Machine-learning estimates, not calculations

crystal & method & remark & ideal work of separation (W$_{sep}$) [J/m²] \\
\hline
cubic CdSe(110) covered by FeRh(100) & surrogate r²SCAN+rVV10 & this method failed a lab check: work of separation & 1.75 \\
Hf$_{3}$Si$_{2}$(110) covered by NiAs(10$\bar{1}$0) & surrogate r²SCAN+rVV10 & - & 4.23 \\